Estimates, from a fitted model

Columns: ML-estimated formation enthalpy [eV/atom]; ML-estimated thermal expansion coefficient [ppm/K]
Y5Co3 -0.17, 12.6
In3Ni7 -0.15, 14.2
Na₆O₉Sb₄ -1.71, 21.2
Dy₂Ga₄O₉ -2.84, 7.7
Mn7H8C10 0.04, 17.2
Mn₃P₂ -0.56, 17.9
Cl₆Cs₂GdRb -2.46, 28.6
NiPbBrF3 -1.94, 18.5
Ba₂Cd₂₇Ti₂ -0.12, 22.3
Cl₆Rb₃Tb -2.42, 31.5
Ag₂Bi 0.06, 21.0
cubic Al₅Bi₃O₁₂ (Ia3̄d, No. 230) -2.59, 7.9
rhombohedral ErFO (R3̄m, No. 166) -4.24, 12.6
ClNb₂O₆Sm -3.09, 9.6
FeO₃Rh -1.34, 8.0
Br₄CsIn -1.44, 31.7
B₃Ni₅ -0.29, 11.2
GeTe₆Tl₈ -0.27, 20.7
CaCl₂H₄O₄Te -1.44, 23.5
K2TlBr5 -1.30, 37.0
Cs₄NiS₁₀Zn₇ -1.14, 20.5
Br₃Lu₅O₁₁Ta₂ -3.34, 10.9
Ca₅F₂₂Ti₃ -3.88, 5.0
As₂Yb -0.95, 13.2